Estimates from a network trained on simulations for known or invented materials:

[ML-HSE06] S-Ge-Si glass (16 at.% Ge and 5 at.% Si, balance S) (remark: a learned potential made the glass): predicted gap without tail states = 3.23 eV
[ML-r2SCAN] BeTe(001)–Ga interface: interface energy = 0.44 J/m²
[ML-HSE06] Fe3H4CuN3S in P2_1/c, No. 14: predicted band gap = 1.83 eV
[ML-r2SCAN] SrSbO2N in Cc, No. 9: electronic permittivity = 4.66
[ML-r2SCAN] c-BN(110)–Pt3In interface: interface energy = 3.72 J/m²
[ML-HSE06] AgBa2Ge3 in Pmm2, No. 25: predicted band gap = 0.00 eV
[ML-r2SCAN+U] Ta4Ni11O21 in P-3m1, No. 164: electron effective mass = 4.9 m_e
[ML-r2SCAN] Ga4Sb4Se5S5 in P-4m2, No. 115: predicted band gap = 0.86 eV
[ML-r2SCAN with HSE06 band edges] Tb3CuSiSe7 in P63, Co on Cu's site (remark: further charges may be stable; 4f levels left out): transition level above valence band (+1/0) = 1.22 eV
[ML-r2SCAN] GaIn3P4(110) in I-42m, No. 121: surface energy = 0.75 J/m2
[an ML model of the study of a defect (r2SCAN, against HSE06's band edges)] Zn4Be4Po2Te3S3 in Cmc2_1, No. 36, H interstitial (remark: further charges may be stable): defect's formation energy in mid-gap, under the growth that favours it = 1.35 eV
[ML-PBEsol+U] BiMnO3 in P21/m: static dielectric constant = 39.1
[ML-r2SCAN with HSE06 band edges] Pd2B on InP(001) (remark: this method failed a lab check): electron barrier = 0.40 eV
[ML-r2SCAN] AlN(000-1)–TaMoN interface: interface energy = 0.70 J/m²
[ML-r2SCAN] Pd2CaIn8 in P4/mmm, (100) surface: work function = 4.01 eV
[ML-r2SCAN] SnScNaO4 in P2_1/c, No. 14: electron effective mass = 0.47 m_e